ML-r²SCAN predicts that PdAgTc3Fe3Cr2 (space group P3m1, No. 156) has a plasma energy ħω_p of 2.86 eV.